Estimated by a model fitted to DFT

ML-r²SCAN+rVV10 run on Fddd BaAu₂P₄(001)/P31c Si₃N₄(101̄0) junction finished: work of separation = 1.93 J/m²
ML-r²SCAN+rVV10 run on P6/mmm YbSi₂(101̄1)/F4̄3m AgI(110) junction (remark: this method failed a lab check: work of separation) finished: work of separation = 0.73 J/m²
ML-r²SCAN+rVV10 run on Rh(001) on top of Pd-terminated PdCoO₂(0001) (delafossite type) (remark: this method has passed no lab check, and failed one on pairs that react) finished: work of separation = 4.71 J/m²
ML-r²SCAN+rVV10 run on Fm-3m YB12(110) on Pnma HfSi(001) finished: work of separation = 2.9 J/m²
ML-r²SCAN+rVV10 run on Rh(111) on top of S-terminated Ti₂SC(0001) (211 MAX type) (remark: this method has passed no lab check, and failed one on pairs that react) finished: work of separation = 2.32 J/m²
ML-r²SCAN+rVV10 run on R3̄m PtTe(0001)/Fm3̄m Au(110) junction finished: work of separation = 1.27 J/m²
ML-r²SCAN+rVV10 run on Pm-3m TiTc(100) on I-4 Ni3P(110) finished: work of separation = 4.3 J/m²
ML-r²SCAN+rVV10 run on Pm3̄m ThTe(100)/P2₁3 RuSi(100) junction (remark: this method failed a lab check: work of separation) finished: work of separation = 4.26 J/m²
ML-r²SCAN+rVV10 run on Pm3̄m Ti₃AlN(100)/P4/nmm SmSF(001) junction (remark: this method failed a lab check: work of separation) finished: work of separation = 1.8 J/m²
ML-r²SCAN+rVV10 run on I4/mmm Gd₂BiO₂(101)/Im3̄m K(110) junction finished: work of separation = 0.92 J/m²
ML-r²SCAN+rVV10 run on Pm3̄m ZrRu(110)/Cmcm ScGe(001) junction finished: work of separation = 2.79 J/m²
ML-r²SCAN+rVV10 run on I4/m Ti₅Te₄(100)/Pm3̄m Ti₃AlC(110) junction finished: work of separation = 1.99 J/m²